Approximate values from a learned model for possibly hypothetical materials (not simulated directly)

SrMg₃TiN₄ [Cm] was studied in ML-r2SCANh, of the electrons alone, at long wavelengths, where its index of refraction equals 2.31.